Estimated by a model fitted to DFT

ML-predicted r2SCAN+rVV10 predicts that Fd-3m Lu2Sn2O7(110) with a Fm-3m Th(100) overlayer (remark: this method failed a lab check: work of separation) has a work of separation per unit area of 3.49 J/m2.
ML-predicted r2SCAN+rVV10 predicts that P213 PdGa(100) with an I4/mmm In(001) overlayer has a work of separation per unit area of 1.69 J/m2.
ML-predicted r2SCAN+rVV10 predicts that Pm-3n W(110) with a P63/mcm Ti5Si3(10-10) overlayer has a work of separation per unit area of 5.29 J/m2.
ML-predicted r2SCAN+rVV10 gives Cmc21 MoP2(010) on Fm-3m ZrB12(100) a work of separation per unit area of 2.08 J/m2.
ML-predicted r2SCAN+rVV10 gives Fm-3m K2SnCl6(110) with a P63/mmc Pt2Si3(0001) overlayer (remark: this method failed a lab check: work of separation) a work of separation per unit area of 0.46 J/m2.
ML-predicted r2SCAN+rVV10 gives Pnma TiB(001) with a Pnma Ni2Ge(001) overlayer a work of separation per unit area of 4.73 J/m2.
ML-predicted r2SCAN+rVV10 gives Pm-3m Pd3Sn(110) on I4/m Ti5Se4(100) a work of separation per unit area of 1.59 J/m2.
ML-predicted r2SCAN+rVV10 gives La(001) on ScB2(10−11) (aluminium diboride structure) (remark: this method has passed no lab check, and failed one on pairs that react) an interface separation energy of 2.18 J/m2.
ML-predicted r2SCAN+rVV10 gives I4/mmm In(001) with a Pm-3m PdCu3(110) overlayer a work of separation per unit area of 2.74 J/m2.
ML-predicted r2SCAN+rVV10 predicts that Pnma SnSe(100) with a Pmn21 Cu2ZnSiS4(110) overlayer has a work of separation per unit area of 0.31 J/m2.
ML-predicted r2SCAN+rVV10 predicts that R-3m HgIn(01-12) with a Fm-3m TiN(100) overlayer has a work of separation per unit area of 1.05 J/m2.
ML-predicted r2SCAN+rVV10 gives Pm-3m PrB6(111) with a R-3m MoB2(10-14) overlayer a work of separation per unit area of 2.31 J/m2.
ML-predicted r2SCAN+rVV10 predicts that Imma Zn2SnO4(001) [spinel (100)] with an I-42m Cu2ZnSiTe4(001) overlayer has a work of separation per unit area of 0.98 J/m2.
ML-predicted r2SCAN+rVV10 predicts that Fm-3m ScN(100) with a F-43m ZnS(111)B overlayer has a work of separation per unit area of 0.92 J/m2.
ML-predicted r2SCAN+rVV10 predicts that Pca21 Bi2MoO6(120) with a R-3c Ga2O3(01-12) overlayer has a work of separation per unit area of 1.24 J/m2.
ML-predicted r2SCAN+rVV10 gives Pm-3m KMgH3(100) with a Fm-3m Ag(110) overlayer (remark: this method failed a lab check: work of separation) a work of separation per unit area of 0.71 J/m2.